Estimated by a model fitted to DFT

Pm-3m TbZn(100) on Pm-3m FeRh(111) by estimated r²SCAN+rVV10 → separation work 3.89 J/m2